amorphous In36Sb34Si22Nb8 oxide was studied in ML-r2SCAN (remark: a learned potential made the glass), where its static dielectric constant equals 12.7.